Estimated by a model fitted to DFT

Within ML-estimated r2SCAN+rVV10, KBr(110) on a PbTi3O7(100) substrate is found to have a work per unit area to separate the interface into two free surfaces of 0.46 J m⁻².
Sr2Sn(100) on a GdScO3(110) substrate was studied in ML-estimated r2SCAN+rVV10, where its work per unit area to separate the interface into two free surfaces equals 1.56 J m⁻².
LaMg(110) on a Zr3Te(100) substrate was studied in ML-estimated r2SCAN+rVV10, where its work per unit area to separate the interface into two free surfaces equals 2.06 J m⁻².
ScSe(100) on a Si2N2O(110) substrate was studied in ML-estimated r2SCAN+rVV10 (remark: this method failed a lab check: work of separation), where its work per unit area to separate the interface into two free surfaces equals 1.57 J m⁻².
Within ML-estimated r2SCAN+rVV10, PtIn2(111) on a Cu3Al(100) substrate is found to have a work per unit area to separate the interface into two free surfaces of 1.87 J m⁻².
Within ML-estimated r2SCAN+rVV10, TiRu(100) on a Hf2Si(211) substrate is found to have a work per unit area to separate the interface into two free surfaces of 5.17 J m⁻².
Within ML-estimated r2SCAN+rVV10, AlSb(111)B on a Li3P(0001) substrate is found to have a work per unit area to separate the interface into two free surfaces of 1.22 J m⁻².
Within ML-estimated r2SCAN+rVV10, I-4 Cu2ZnSnSe4(001) on Cmcm AgCuS(010) is found to have a work per unit area to separate the interface into two free surfaces of 0.72 J m⁻².
Within ML-estimated r2SCAN+rVV10, NbRh3(100) on a Mo2N(101) substrate is found to have a work per unit area to separate the interface into two free surfaces of 4.9 J m⁻².
Within ML-estimated r2SCAN+rVV10, P63/mmc Zr(10-11) on P63/mmc Tm(0001) is found to have a work per unit area to separate the interface into two free surfaces of 2.88 J m⁻².
Within ML-estimated r2SCAN+rVV10, Cu3Al(021) on an InOF(100) substrate (remark: this method failed a lab check: work of separation) is found to have a work per unit area to separate the interface into two free surfaces of 2.16 J m⁻².
Within ML-estimated r2SCAN+rVV10, I-42m Cu2ZnGeS4(001) on I4/mmm BaO2(001) is found to have a work per unit area to separate the interface into two free surfaces of 0.6 J m⁻².
Pm-3m ZrRh3(100) on P63/mmc TaS2(0001) was studied in ML-estimated r2SCAN+rVV10, where its work per unit area to separate the interface into two free surfaces equals 2.66 J m⁻².
Within ML-estimated r2SCAN+rVV10, AgCd2GaS4(100) on a BeS(110) substrate is found to have a work per unit area to separate the interface into two free surfaces of 0.35 J m⁻².
Within ML-estimated r2SCAN+rVV10, BaMoO3(111) on a Na2O(111) substrate (remark: this method failed a lab check: work of separation) is found to have a work per unit area to separate the interface into two free surfaces of 0.76 J m⁻².
Cd(0001) on a BeSe(100) substrate was studied in ML-estimated r2SCAN+rVV10 (remark: this method failed a lab check: work of separation), where its work per unit area to separate the interface into two free surfaces equals 0.49 J m⁻².